Estimated by a model fitted to DFT

ML-predicted r²SCAN+rVV10 run on RuGe (100) covered by PaN (100) (remark: this method failed a lab check: work of separation) finished: work of separation (WoS) = 3.53 J/m2
ML-predicted r²SCAN+rVV10 run on Gd2Ti2O7 (100) covered by LuMg (100) (remark: this method failed a lab check: work of separation) finished: work of separation (WoS) = 2.53 J/m2
ML-predicted r²SCAN+rVV10 run on Cu (001) on a spinel-structured ZnAl2O4 (001) substrate (remark: this method failed a lab check: a work of adhesion's change between two substrates) finished: interfacial cleavage energy = 0.99 J/m2
ML-predicted r²SCAN+rVV10 run on ScVO4 (100) covered by LaH2 (111) (remark: this method failed a lab check: work of separation) finished: work of separation (WoS) = 1.77 J/m2
ML-predicted r²SCAN+rVV10 run on LaZn5 (10-10) covered by Nb3Te (100) finished: work of separation (WoS) = 2.93 J/m2
ML-predicted r²SCAN+rVV10 run on Zr (10-11) covered by LaB6 (111) finished: work of separation (WoS) = 3.18 J/m2
ML-predicted r²SCAN+rVV10 run on Fm-3m VH2(111) on Pm-3m LaMg(110) finished: work of separation (WoS) = 1.96 J/m2
ML-predicted r²SCAN+rVV10 run on InSb (100) covered by TiW (110) [bcc (110)] (remark: this method failed a lab check: work of separation) finished: work of separation (WoS) = 2.32 J/m2
ML-predicted r²SCAN+rVV10 run on SrSn2As2 (0001) covered by Nb3Au (110) finished: work of separation (WoS) = 2.33 J/m2
ML-predicted r²SCAN+rVV10 run on IrGe4 (0001) covered by MgPd (110) finished: work of separation (WoS) = 2.27 J/m2
ML-predicted r²SCAN+rVV10 run on Fm-3m Co2MnSi(110) on P4/mmm TaRu(101) finished: work of separation (WoS) = 4.44 J/m2
ML-predicted r²SCAN+rVV10 run on PtSe2 (0001) covered by MoSi2 (101) finished: work of separation (WoS) = 0.85 J/m2
ML-predicted r²SCAN+rVV10 run on MgCl2 (0001) covered by VTc (110) (remark: this method failed a lab check: work of separation) finished: work of separation (WoS) = 0.2 J/m2
ML-predicted r²SCAN+rVV10 run on TmIn3 (110) covered by TaSi2 (10-11) finished: work of separation (WoS) = 2.38 J/m2
ML-predicted r²SCAN+rVV10 run on Y2BiO2 (001) covered by YGe (010) finished: work of separation (WoS) = 2.07 J/m2
ML-predicted r²SCAN+rVV10 run on ZrRh3 (110) covered by Ta2GaC (0001) finished: work of separation (WoS) = 5.74 J/m2